Hg0.3125Zn0.6875S0.375Te0.625/Hg0.5625Zn0.4375S0.9375Te0.0625 on InP(001) was studied in ML-HSE06+SOC (remark: this method failed a lab check), where its electron barrier from the first layer into the second equals -0.63 eV.
an InₓAl₁₋ₓP (x = 0.6875)/ZnₓMg₁₋ₓSe (x = 0.5) heterostructure grown on InP(001) was studied in ML-HSE06+SOC (remark: this method failed a lab check), where its electron barrier from the first layer into the second equals 0.08 eV.
Within ML-HSE06+SOC, an InₓGa₁₋ₓP (x = 0.1875)/Al₀.₃₁₂₅Ga₀.₆₈₇₅As₀.₂₅P₀.₇₅ heterostructure grown on GaAs(001) (remark: this method failed a lab check) is found to have an electron barrier from the first layer into the second of -0.12 eV.
an Al₀.₂₅Ga₀.₇₅As₀.₇₅P₀.₂₅/InₓGa₁₋ₓP (x = 0.75) heterostructure grown on GaAs(001) was studied in ML-HSE06+SOC (remark: this method failed a lab check), where its electron barrier from the first layer into the second equals -0.36 eV.
Within ML-HSE06+SOC, an In₀.₈₁₂₅Ga₀.₁₈₇₅As₀.₈₁₂₅Sb₀.₁₈₇₅/AlAs₁₋ₓSbₓ (x = 0.125) heterostructure grown on InAs(110) (remark: this method failed a lab check) is found to have an electron barrier from the first layer into the second of 0.79 eV.
a Si₁₋ₓGeₓ (x = 0.78125)/Si₁₋ₓGeₓ (x = 0.125) heterostructure grown on Ge(001) was studied in ML-HSE06+SOC (remark: this method failed a lab check), where its electron barrier from the first layer into the second equals -0.64 eV.
Within ML-HSE06+SOC, Si0.21875Ge0.78125/Al0.9375Ga0.0625As0.9375Sb0.0625 on Si0.5Ge0.5(001) (remark: this method failed a lab check) is found to have an electron barrier from the first layer into the second of -0.13 eV.
an InAs/InₓGa₁₋ₓSb (x = 0.25) heterostructure grown on In₀.₁₂₅Al₀.₈₇₅Sb(001) was studied in ML-HSE06+SOC (remark: this method failed a lab check), where its electron barrier from the first layer into the second equals 0.73 eV.
an AlₓGa₁₋ₓP (x = 0.25)/AlₓGa₁₋ₓP (x = 0.375) heterostructure grown on GaP(001) was studied in ML-HSE06+SOC (remark: this method failed a lab check), where its electron barrier from the first layer into the second equals -0.08 eV.
Within ML-HSE06+SOC, a Ge/AlAs₁₋ₓPₓ (x = 0.5625) heterostructure grown on Zn₀.₆₂₅Cd₀.₃₇₅Se(001) (remark: this method failed a lab check) is found to have an electron barrier from the first layer into the second of -0.03 eV.
an AlₓGa₁₋ₓAs (x = 0.8125)/In₀.₃₁₂₅Ga₀.₆₈₇₅As₀.₉₃₇₅P₀.₀₆₂₅ heterostructure grown on GaAs(001) was studied in ML-HSE06+SOC (remark: this method failed a lab check), where its electron barrier from the first layer into the second equals -0.46 eV.
In0.6875Al0.1875Ga0.125As/In0.0625Al0.9375Sb on InP(001) was studied in ML-HSE06+SOC (remark: this method failed a lab check), where its electron barrier from the first layer into the second equals 0.76 eV.
an InₓGa₁₋ₓAs (x = 0.25)/InₓGa₁₋ₓAs (x = 0.1875) heterostructure grown on InAs₀.₈₁₂₅Sb₀.₁₈₇₅(001) was studied in ML-HSE06+SOC (remark: this method failed a lab check), where its electron barrier from the first layer into the second equals 0.04 eV.
a MgTe/ZnS₁₋ₓTeₓ (x = 0.5625) heterostructure grown on GaAs(001) was studied in ML-HSE06+SOC (remark: this method failed a lab check), where its electron barrier from the first layer into the second equals 0.04 eV.
an InₓGa₁₋ₓSb (x = 0.125)/Si₁₋ₓGeₓ (x = 0.53125) heterostructure grown on AlP(001) was studied in ML-HSE06+SOC (remark: this method failed a lab check), where its electron barrier from the first layer into the second equals 0.12 eV.
Within ML-HSE06+SOC, a Ge₁₋ₓSnₓ (x = 0.0625)/InₓAl₁₋ₓAs (x = 0.6875) heterostructure grown on Si₀.₁₂₅Ge₀.₈₇₅(001) (remark: this method failed a lab check) is found to have an electron barrier from the first layer into the second of -0.08 eV.
a Mg₀.₃₇₅Cd₀.₁₈₇₅Zn₀.₄₃₇₅O/MgₓZn₁₋ₓO (x = 0.1875) heterostructure grown on ZnO(0001) was studied in ML-HSE06+SOC (remark: this method failed a lab check), where its electron barrier from the first layer into the second equals 0.22 eV.
an Al₀.₂₅Ga₀.₇₅As₀.₇₅Sb₀.₂₅/In₀.₅Al₀.₀₆₂₅Ga₀.₄₃₇₅As heterostructure grown on InP(001) was studied in ML-HSE06+SOC (remark: this method failed a lab check), where its electron barrier from the first layer into the second equals -0.44 eV.
a ZnₓCd₁₋ₓSe (x = 0.1875)/In₀.₅Al₀.₅As₀.₇₅P₀.₂₅ heterostructure grown on InP(001) was studied in ML-HSE06+SOC (remark: this method failed a lab check), where its electron barrier from the first layer into the second equals 0.63 eV.
Within ML-HSE06+SOC, a HgₓZn₁₋ₓSe (x = 0.5)/InₓGa₁₋ₓAs (x = 0.8125) heterostructure grown on In₀.₉₃₇₅Ga₀.₀₆₂₅P(110) (remark: this method failed a lab check) is found to have an electron barrier from the first layer into the second of 0.19 eV.
a GaSb/AlAs₁₋ₓSbₓ (x = 0.75) heterostructure grown on InAs(110) was studied in ML-HSE06+SOC (remark: this method failed a lab check), where its electron barrier from the first layer into the second equals 0.30 eV.
an In₀.₂₅Ga₀.₇₅As₀.₃₇₅P₀.₆₂₅/GaP heterostructure grown on GaAs(110) was studied in ML-HSE06+SOC (remark: this method failed a lab check), where its electron barrier from the first layer into the second equals 0.03 eV.
a GaAs₁₋ₓSbₓ (x = 0.4375)/InₓAl₁₋ₓAs (x = 0.75) heterostructure grown on InAs(110) was studied in ML-HSE06+SOC (remark: this method failed a lab check), where its electron barrier from the first layer into the second equals -0.01 eV.
a Si₁₋ₓGeₓ (x = 0.96875)/Ge heterostructure grown on Si(110) was studied in ML-HSE06+SOC (remark: this method failed a lab check), where its electron barrier from the first layer into the second equals -0.01 eV.
GaAs0.75P0.25/Cd0.5Mg0.5S on GaAs(110) was studied in ML-HSE06+SOC (remark: this method failed a lab check), where its electron barrier from the first layer into the second equals -0.18 eV.
an InₓGa₁₋ₓSb (x = 0.25)/In₀.₂₅Al₀.₇₅As₀.₇₅P₀.₂₅ heterostructure grown on GaAs(001) was studied in ML-HSE06+SOC (remark: this method failed a lab check), where its electron barrier from the first layer into the second equals 0.16 eV.
an AlₓGa₁₋ₓAs (x = 0.125)/GaAs₁₋ₓPₓ (x = 0.5625) heterostructure grown on GaP(001) was studied in ML-HSE06+SOC (remark: this method failed a lab check), where its electron barrier from the first layer into the second equals 0.07 eV.
Within ML-HSE06+SOC, an InP/ZnTe heterostructure grown on In₀.₇₅Al₀.₂₅As(001) (remark: this method failed a lab check) is found to have an electron barrier from the first layer into the second of 1.12 eV.
Within ML-HSE06+SOC, an AlₓGa₁₋ₓN (x = 0.375)/In₀.₀₆₂₅Al₀.₈₁₂₅Ga₀.₁₂₅N heterostructure grown on GaN(0001) (remark: this method failed a lab check) is found to have an electron barrier from the first layer into the second of 0.36 eV.
Within ML-HSE06+SOC, an AlₓGa₁₋ₓAs (x = 0.125)/Al₀.₂₅Ga₀.₇₅As₀.₈₁₂₅Sb₀.₁₈₇₅ heterostructure grown on GaP(001) (remark: this method failed a lab check) is found to have an electron barrier from the first layer into the second of -0.13 eV.
an InₓGa₁₋ₓAs (x = 0.6875)/In₀.₁₈₇₅Al₀.₀₆₂₅Ga₀.₇₅Sb heterostructure grown on In₀.₇₅Al₀.₂₅As(001) was studied in ML-HSE06+SOC (remark: this method failed a lab check), where its electron barrier from the first layer into the second equals 0.92 eV.
a ZnₓCd₁₋ₓSe (x = 0.5)/AlAs heterostructure grown on GaAs(001) was studied in ML-HSE06+SOC (remark: this method failed a lab check), where its electron barrier from the first layer into the second equals 0.60 eV.